Estimated by a model fitted to DFT

Q: What does ML-predicted HSE06 give for Li at a site normally held by Al as a nearest neighbour of an empty Al lattice site in alpha-Al2O3?
A: The energy lowering upon pairing, Li_Al(-2) + v_Al(-2) → Li_Al–v_Al(-4) is -0.89 eV.

Q: What does ML-estimated HSE06 give for the 1NN complex of one Y atom in place of a host Hf atom with a single Si vacancy in hafnon, HfSiO4 (remark: shallow levels aren't counted)?
A: The position of the -2/-5 level above the VBM is 3.43 eV.

Task: estimate the ML-predicted HSE06 result for the Ni_B substitutional defect next to one Cr atom in an interstitial position in bulk hexagonal BN.
Answer: binding energy (positive if they attract) (Fermi level at mid-gap) 2.97 eV

Q: What does ML-predicted HSE06 give for the B_W-Ti_W pair in 2H-WS2 (space group P63/mmc)?
A: The binding energy of the pair in charge state 0 is 0.47 eV.

Task: estimate the ML-estimated r2SCAN result for the W_C–V_C complex, q = +2 in SiC (space group F-43m) (3C).
Answer: diffusion barrier 5.57 eV

Q: What does ML-predicted HSE06 give for Fe on Ga's site next to interstitial N in β-Ga2O3?
A: The defect-pair binding energy for Fe_Ga(0) + N_i(0) → Fe_Ga–N_i(0) is 0.28 eV.

Q: What does surrogate r2SCAN give for N atom at an interstitial site with charge +1 in Hf0.5Zr0.5O2 in hafnia's polar orthorhombic form, with Hf and Zr in alternate (001) planes?
A: The hopping barrier for long-range diffusion is 1.24 eV.

Q: What does ML-predicted HSE06 give for a complex of Sr at a site normally held by Ti and Li substituting for Ti at nearest-neighbour separation in rutile TiO2 (remark: shallow levels aren't counted)?
A: The ε(0/-1) referenced to the valence band edge is 0.44 eV.

Q: What does ML-estimated HSE06 give for F on O's site next to interstitial Co in monoclinic HfO2 (remark: shallow levels aren't counted)?
A: The location of ε(+1/0) above the valence band edge is 4.7 eV.

Q: What does ML-predicted HSE06 give for vacancy-mediated Lu_La (V_La partner) in charge state -3 in hexagonal La2O3?
A: The migration energy is 1.85 eV.

Q: What does estimated HSE06 give for Mg substituting for Ga and a single Cl atom replacing N on neighbouring sites in α-GaN?
A: The pair binding energy at total charge +1 is 1.37 eV.

Q: What does estimated HSE06 give for N on the O sublattice directly beside Mg on the Y sublattice in C-type Y2O3?
A: The reaction energy gain for Mg_Y(-1) + N_O(0) → Mg_Y–N_O(-1) is 0.3 eV.

Q: What does ML-estimated HSE06 give for a complex of Ge substituting for Zr and a Cu interstitial in monoclinic ZrO2?
A: The neutral-state association energy is 1.64 eV.

Q: What does estimated HSE06 give for a single As atom replacing Sc immediately neighbouring one Na atom in an interstitial position in cubic Sc2O3 (remark: shallow levels aren't counted)?
A: The +1/-1 thermodynamic level (from VBM) is 4.16 eV.

Q: What does surrogate HSE06 give for the interstitial C atom in the -2 charge state in SiO2 (space group P3221) (α-quartz)?
A: The diffusion barrier is 1.99 eV.

Q: What does ML-HSE06 give for a single Al atom replacing Ge next to As substituting for O in rutile GeO2?
A: The stabilization energy of the pair in Al_Ge(-1) + As_O(+1) → Al_Ge–As_O(0) is 0.5 eV.

Q: What does ML-predicted HSE06 give for the Pd_Si-O_i complex in silicon (remark: shallow levels aren't counted)?
A: The thermodynamic charge transition level (+1/0) from the valence band is 0.14 eV.

Q: What does surrogate HSE06 give for Ga in place of one O atom paired with a Fe interstitial in bixbyite In2O3?
A: The binding energy (positive if they attract) (Ga_O(+5) + Fe_i(+2) → Ga_O–Fe_i(+7)) is -2.06 eV.

Q: What does estimated HSE06 give for the H_i defect paired with the Li_i defect at nearest-neighbour distance in cubic BAs (space group F-43m) (remark: shallow levels aren't counted)?
A: The transition level above valence band (+2/+1) is 0.05 eV.

Task: estimate the estimated HSE06 result for substitutional tellurium on the nitrogen sublattice next to interstitial nitrogen in 2H-AlN.
Answer: neutral binding energy 3.83 eV

Task: estimate the estimated HSE06 result for N at an interstitial site in the first coordination shell of Na substituting for Zn in zinc-blende ZnS (remark: shallow levels aren't counted).
Answer: 0/-1 level, VBM-referenced 1.4 eV

Task: estimate the ML-predicted HSE06 result for the Nb_Zn-V_Zn pair in the -2 charge state in zinc-blende ZnTe.
Answer: rate-limiting migration barrier 1.57 eV

Task: estimate the ML-HSE06 result for a complex of the Ti_Zn substitutional defect and interstitial Cr at nearest-neighbour separation in wurtzite ZnO (space group P63mc).
Answer: binding energy (positive if they attract) (Fermi level at the valence band's top) -2.25 eV

Q: What does ML-HSE06 give for substitutional iron on the titanium sublattice beside aluminum at a titanium site in tetragonal SrTiO3?
A: The association energy for Al_Ti(-1) + Fe_Ti(+1) → Al_Ti–Fe_Ti(0) is 0.07 eV.